In place of calculations or measurements, all entries below give a machine-learned model's estimate of what the named method would yield. Some random noise has been added.

Our ML-predicted hybrid DFT (HSE06) estimate of the pair binding energy (energy released on pairing) for neutral pair from neutral constituents for a Cu–Zn defect pair (Cuᵢ–Znᵢ) in zinc blende SiGe (F4̄3m, ordered alloy) is about 0.4 eV.
If you need the binding energy (positive if they attract) (between neutral defects) for the complex formed by a N interstitial defect and a Pd interstitial defect in α-SnO (P4/nmm, no. 129), ML-predicted hybrid DFT (HSE06) gives about 0.85 eV.
System: Cr on B's site next to interstitial Sc in cubic BAs (F-43m); functional: ML-predicted hybrid DFT (HSE06); binding energy of the complex (energy cost of separating the pair) for neutral pair from neutral constituents: 2.7 eV.
Going by ML-predicted DFT (r2SCAN), the interfacial segregation energy (energy at the preferred interface site, taking the semiconductor interior as zero) for the CuSe₂ (relaxed from COD 4105298)/Ge(111) heterointerface hosting interstitial cobalt (remark: an idealized interface) should be -2.10 eV.
ML-predicted r2SCAN+rVV10 puts the separation energy per unit area (after relaxation, impurity kept on the side that minimizes the energy) for the interface between Fe(110) and PtCoO₂(11-20) containing magnesium at 0.62 monolayer coverage (remark: this method has passed no lab check, and failed one on pairs that react) at about 2.89 J m-2.
Method: ML-predicted hybrid DFT (HSE06); property: pair binding energy for neutral pair from neutral constituents (energy released on pairing); structure: the P-B pair (P_Ge–B_i) in zinc-blende Si0.5Ge0.5 (F-43m, cubic, alloy with ordered site occupancy); value: 1.6 eV.
